Ho2LaIr2Si3 (C2/m) was studied in ML-DFT-r2SCAN, where its DOS(EF) equals 0.501 per eV per atom.
The (10-11) surface of FrPbAs (R3m) was studied in ML-DFT-r2SCAN, where its occupied surface-state level above the bulk VBM equals 0.171 eV.
Ti3Cu4Sn2 (P-62m) was studied in ML-DFT-r2SCAN, where its ρ_calc equals 7.41 g cm⁻³.
Within ML-DFT-r2SCAN, Y2MgNi3Sb4 (P-4m2) is found to have a maximum plasma energy ħω_p of 3.21 eV.
A neutral Co vacancy in Fe4Co3 (Cm) (Co-rich) was studied in ML-DFT-r2SCAN, where its defect formation energy without geometry optimisation equals 2.41 eV.
perovskite YRuO3 was studied in ML-DFT-r2SCAN, where its estimated Eg (with SOC) equals 0.20 eV.
Within ML-r²SCAN+rVV10, TaTe3 (P21/c) is found to have an elastic modulus c33 of 71 GPa.
Within ML-DFT-r2SCAN, AgZn2GaO4 (I-42m) is found to have a phonon free energy Fph(298 K) of 18 meV atom⁻¹.
Y8Sc12ZnIn7 (C2/m) was studied in ML-DFT-r2SCAN, where its −Re(ε)/Im(ε) at a wavelength of 633 nm equals 0.17.
Within ML-DFT-r2SCAN, Hf4Zn2Si (Fd-3m) is found to have a reflectivity (650 nm) of 53.0 %.
Ba3Lu2TiO8 (I-42m) was studied in ML-r²SCAN+U, where its elastic modulus c44 equals 48.7 GPa.
Sr4Ag3Au (Pmm2) was studied in ML-DFT-r2SCAN, where its ρ_calc equals 5.79 g cm⁻³.